{"compound": "Cu(001)/zircon-structured ScPO4(100)", "method": "ML-r²SCAN+rVV10", "remark": "this method failed a lab check", "interfacial cleavage energy [J/m²]": 0.70}
{"compound": "Zn(0001)/B-terminated aluminium diboride-structured VB2(0001)", "method": "ML-r²SCAN+rVV10", "remark": "this method failed a lab check", "interfacial cleavage energy [J/m²]": 1.84}
{"compound": "K(110) on InTaO4(010) (wolframite structure)", "method": "ML-r²SCAN+rVV10", "remark": "this method failed a lab check", "interfacial cleavage energy [J/m²]": 1.04}
{"compound": "Ag(001) on V-ended SrVO3(001) (cubic perovskite structure)", "method": "ML-r²SCAN+rVV10", "remark": "this method failed a lab check", "interfacial cleavage energy [J/m²]": 0.97}
{"compound": "Sb(0001)/BaO-terminated cubic perovskite-structured BaSnO3(001)", "method": "ML-r²SCAN+rVV10", "remark": "this method failed a lab check", "interfacial cleavage energy [J/m²]": 0.35}
{"compound": "Au(001)/rock salt-structured TiN(001)", "method": "ML-r²SCAN+rVV10", "remark": "this method failed a lab check", "interfacial cleavage energy [J/m²]": 1.80}
{"compound": "Zn(0001) on HfN(110) (rock salt structure)", "method": "ML-r²SCAN+rVV10", "remark": "this method failed a lab check", "interfacial cleavage energy [J/m²]": 2.46}
{"compound": "Ir(001)/rock salt-structured NbN(110)", "method": "ML-r²SCAN+rVV10", "remark": "this method failed a lab check", "interfacial cleavage energy [J/m²]": 4.62}